Machine-learning estimates, not calculations

Compound & Space group & System & Theory & Remark & Transition level above valence band (+1/0) [eV] \\
\hline
monoclinic HfO2 & P21/c & Ta on Hf's site next to interstitial Li & ML-estimated HSE06 & shallow levels aren't counted & 4.78 \\